Estimated by a model fitted to DFT

P63mc Ru7B3(0001) on R-3m UO2F2(0001) by ML-estimated r2SCAN+rVV10 (remark: this method failed a lab check: work of separation) → work of interfacial separation 1.19 J/m2
fluorite CaF₂(110) deposited on trigonal Se(101̄0) by ML-estimated r2SCAN+rVV10 → work of interfacial separation 0.24 J/m2
tetragonal CoPt(101) deposited on cubic Ge(111) by ML-estimated r2SCAN+rVV10 (remark: this method failed a lab check: work of separation) → work of interfacial separation 2.45 J/m2
C40 NbGe₂(0001) deposited on hexagonal SrCuAs(101̄0) by ML-estimated r2SCAN+rVV10 (remark: this method failed a lab check: work of separation) → work of interfacial separation 1.71 J/m2
hexagonal Ti(101̄1) deposited on CsCl-type TbZn(100) by ML-estimated r2SCAN+rVV10 → work of interfacial separation 3.3 J/m2
Pu2C3-type Y₂C₃(100) deposited on cubic InP(100) by ML-estimated r2SCAN+rVV10 (remark: this method failed a lab check: work of separation) → work of interfacial separation 2.22 J/m2
Pb(111)–scheelite-structured PbWO₄(001) interface by ML-estimated r2SCAN+rVV10 (remark: this method failed a lab check: a work of adhesion's change between two substrates) → work of separation (WoS) 0.47 J/m2
Tl(0001)–Al₂O₃(100) (β-gallia type) interface by ML-estimated r2SCAN+rVV10 (remark: this method failed a lab check: a work of adhesion's change between two substrates) → work of separation (WoS) 0.45 J/m2
Al(111)–FeB-structured TiB(210) interface by ML-estimated r2SCAN+rVV10 (remark: this method has passed no lab check, and failed one on pairs that react) → work of separation (WoS) 3.43 J/m2
hexagonal Cd(0001) deposited on CsCl-type TbZn(111) by ML-estimated r2SCAN+rVV10 → work of interfacial separation 1.9 J/m2
monoclinic Pt₃Si(110) deposited on perovskite YCrO₃(110) by ML-estimated r2SCAN+rVV10 (remark: this method failed a lab check: work of separation) → work of interfacial separation 2.21 J/m2
α-Pt₂Si(101) deposited on TiSi₂(001) (Fddd) by ML-estimated r2SCAN+rVV10 → work of interfacial separation 3.33 J/m2
rhombohedral LiPb(112̄0) deposited on cubic TaIr₃(110) by ML-estimated r2SCAN+rVV10 → work of interfacial separation 3.17 J/m2
cubic ZrRh₃(100) deposited on cubic ScF₃(110) by ML-estimated r2SCAN+rVV10 (remark: this method failed a lab check: work of separation) → work of interfacial separation 1.13 J/m2
La(111)–CuAl2-structured W₂B(101) interface by ML-estimated r2SCAN+rVV10 (remark: this method has passed no lab check, and failed one on pairs that react) → work of separation (WoS) 3.39 J/m2
B2 HoRh(110) deposited on cubic InSb(100) by ML-estimated r2SCAN+rVV10 (remark: this method failed a lab check: work of separation) → work of interfacial separation 1.94 J/m2
cubic CdS(110) deposited on orthorhombic SrSnO₃(010) by ML-estimated r2SCAN+rVV10 → work of interfacial separation 1.09 J/m2
Heusler Co₂FeSi(110) deposited on tetragonal Dy₂O₂Te(103) by ML-estimated r2SCAN+rVV10 (remark: this method failed a lab check: work of separation) → work of interfacial separation 1.66 J/m2
rhombohedral KErTe₂(0001) deposited on rhombohedral TlErS₂(0001) by ML-estimated r2SCAN+rVV10 → work of interfacial separation 0.47 J/m2
MAX-phase Ti₂AlN(101̄0) deposited on hexagonal WN(101̄0) by ML-estimated r2SCAN+rVV10 → work of interfacial separation 2.12 J/m2
trigonal Mg₄Ta₂O₉(0001) deposited on hexagonal Li₃As(101̄0) by ML-estimated r2SCAN+rVV10 → work of interfacial separation 1.11 J/m2
R-3m Sr2NI(10-11) on Fm-3m CaF2(110) by ML-estimated r2SCAN+rVV10 → work of interfacial separation 0.45 J/m2
β-Mo₂N(100) deposited on L12 CuAu₃(110) by ML-estimated r2SCAN+rVV10 → work of interfacial separation 2.85 J/m2
Mg(0001)–B-ended aluminium diboride-structured TaB₂(0001) interface by ML-estimated r2SCAN+rVV10 (remark: this method has passed no lab check, and failed one on pairs that react) → work of separation (WoS) 2.72 J/m2